Surrogate-model predictions

| crystal | symmetry | case | method | result |
|---|---|---|---|---|
| 4H-SiC | P63mc | single Sb atom replacing Si adjacent to a single P atom replacing Si | ML-HSE06 | binding energy (Fermi level at mid-gap) -0.43 eV |
| diamond cubic elemental silicon | - | vanadium at an interstitial site complexed with a substitutional C dopant | estimated HSE06 | Eb (> 0 is attractive) for C_Si× + vanadium_i× → (C_Si-vanadium_i)× 0.26 eV |
| wurtzite AlN | - | extra, interstitial carbon atom next to interstitial nitrogen | ML-estimated HSE06 | binding energy for all-neutral constituents 2.58 eV |
| bixbyite In2O3 | Ia-3 | Sc-on-In substitution as a nearest neighbour of one Cr atom in an interstitial position | ML-predicted HSE06 | binding energy with pair and constituents neutral 0.21 eV |
| hafnium dioxide (HfO2) | Pca2_1, orthorhombic | Zr at the Hf position complexed with a vanadium interstitial defect | ML-HSE06 | binding energy (positive if they attract) (Zr_Hf(0) + vanadium_i(+2) → Zr_Hf–vanadium_i(+2)) 0.04 eV |
| alpha-quartz SiO2 | P3221 | F interstitial beside an O vacancy | ML-estimated HSE06 | binding energy of the neutral pair 3.03 eV |
| α-Al2O3 | - | one O atom in an interstitial position and a single K atom replacing Al side by side | ML-HSE06 | binding energy (attraction positive) for K_Al(+1) + O_i(+1) → K_Al–O_i(+2) 1.46 eV |
| hexagonal La2O3 | P-3m1 | nearest-neighbor pair of zirconium replacing a lanthanum atom and selenium in place of one oxygen atom | ML-estimated HSE06 | binding energy of the neutral pair 0.7 eV |
| HfSiO4 | I41/amd | complex of lanthanum at a hafnium site and substitutional strontium on the silicon sublattice | ML-HSE06 | binding energy of the -3 complex -0.48 eV |
| β-Ga2O3 | - | Ge on the Ga sublattice as a nearest neighbour of the Sr_Ga substitutional defect | ML-predicted HSE06 | fixed-charge binding energy (q = 0) 0.48 eV |
| monoclinic ZrO2 | - | Ba_Zr substitution paired with a Mo_Zr substitution | surrogate HSE06 | binding energy (positive if they attract) (Ba_Zr(-2) + Mo_Zr(-1) → Ba_Zr–Mo_Zr(-3)) -0.25 eV |
| rutile TiO2 | P42/mnm | iron replacing a titanium atom next to a hafnium atom occupying a titanium site | estimated HSE06 | binding energy (attraction positive) for Fe_Ti(-2) + Hf_Ti(0) → Fe_Ti–Hf_Ti(-2) 0.01 eV |
| hexagonal BN | - | complex of As on the N site and a B atom occupying a N site | estimated HSE06 | complex binding energy, As_N(+1) + B_N(0) → As_N–B_N(+1) 1.77 eV |
| ZB GaAs | - | C on the As site next to Y replacing a Ga atom | surrogate HSE06 | binding energy at E_F = the conduction band's bottom 0.31 eV |
| HfZrO4 | Pc | substitutional Li on the Hf site next to the Zr monovacancy, an ordered alloy | ML-estimated HSE06 | binding energy of the -1 complex 1.46 eV |
| β-Si3N4 | - | O at an interstitial site and the Li-on-Si substitution on neighbouring sites | estimated HSE06 | Fermi-level-dependent binding energy at the valence band's top 1.98 eV |